Output of a DFT surrogate for materials that may not exist:

With ML-DFT-r2SCAN, we obtain for sodium metaperiodate (NaIO₄) (I4₁/a, tetragonal) a Fröhlich coupling constant α for electrons of 3.05.
With ML-r²SCAN+rVV10, we obtain for W (110)/B-terminated rhenium diboride-type ReB₂ (0001) (remark: this method failed a lab check) a wetting angle θ of 78 deg.
Calculations on CaY2AlSe4 (P2/m) with ML-DFT-r2SCAN yield an interband ε2 at 0.5 eV of 11.7.
With ML-DFT-r2SCAN, we obtain for MnInAgRh₃ (Cmmm, orthorhombic) an interband ε2 at 1.25 eV of 29.5.